These calculated values have been blurred a little, so none is exact

| Crystal | System | Theory | Remark | Binding energy (positive if they attract) (Ca_Hf(0) + La_Hf(0) → Ca_Hf–La_Hf(0)) [eV] |
|---|---|---|---|---|
| monoclinic HfO2 | nearest-neighbor pair of a La_Hf substitution and a Ca_Hf substitution | approximate HSE06 | the host may rearrange around Ca_Hf–La_Hf(0); the host may rearrange around Ca_Hf(0) | 0.85 |